Machine-learning estimates, not calculations

Calculations on a vanadium interstitial defect complexed with substitutional aluminum on the silicon site in alpha-quartz SiO<sub>2</sub> with ML-estimated HSE06 yield a binding energy (positive if they attract) (Al_Si(-1) + vanadium_i(0) → Al_Si–vanadium_i(-1)) of 0.33 eV. With ML-estimated HSE06, we obtain for Ca on In's site next to N on O's site in bixbyite In2O3 in Ia-3 a binding energy (positive if they attract) (Ca_In(0) + N_O(+4) → Ca_In–N_O(+4)) of 2.26 eV. Calculations on the (F<sub>i</sub> + C<sub>N</sub>) complex in alpha-GaN with ML-estimated HSE06 yield a binding energy (positive if they attract) (C_N(+3) + F_i(+1) → C_N–F_i(+4)) of 3.24 eV. Calculations on magnesium hopping between interstitial positions in 4H-SiC (q=+2) with ML-estimated r²SCAN yield a migration barrier of 2.41 eV. With ML-estimated HSE06, we obtain for the (Li<sub>i</sub> + Te<sub>Ge</sub>) complex in diamond-cubic Ge in Fd-3m a binding energy (positive if they attract) (between neutral defects) of 0.06 eV. Calculations on the (O<sub>i</sub> + S<sub>O</sub>) complex in baddeleyite (ZrO<sub>2</sub>) with estimated HSE06 yield a binding energy (positive if they attract) (S_O(+6) + O_i(0) → S_O–O_i(+6)) of 2.41 eV. Calculations on Sn migration by the interstitial mechanism in GaP in F-43m (zinc-blende, charge 0) with ML-HSE06 yield a migration barrier of 0.83 eV. With estimated HSE06, we obtain for a vanadium interstitial defect complexed with a substitutional aluminum impurity in diamond cubic Si in Fd-3m (remark: shallow levels aren't counted) a transition level above valence band (+1/0) of 0.88 eV. Calculations on the (Zr<sub>Si</sub> + C<sub>N</sub>) complex in beta-Si<sub>3</sub>N<sub>4</sub> with ML-predicted HSE06 (remark: shallow levels aren't counted) yield a transition level above valence band (0/-1) of 1.87 eV. Calculations on the (Be<sub>i</sub> + Si<sub>Hf</sub>) complex in monoclinic HfO<sub>2</sub> in P2<sub>1</sub>/c with ML-estimated HSE06 yield a binding energy (positive if they attract) (between neutral defects) of 2.04 eV. Calculations on Ga on P's site next to interstitial Li in zinc-blende InP in F-43m with ML-estimated HSE06 yield a binding energy (positive if they attract) (Ga_P(-1) + Li_i(+1) → Ga_P–Li_i(0)) of 0.51 eV. With ML-r²SCAN, we obtain for cobalt hopping between interstitial positions in α-quartz GeO<sub>2</sub> (q=+3) a migration barrier of 0.47 eV.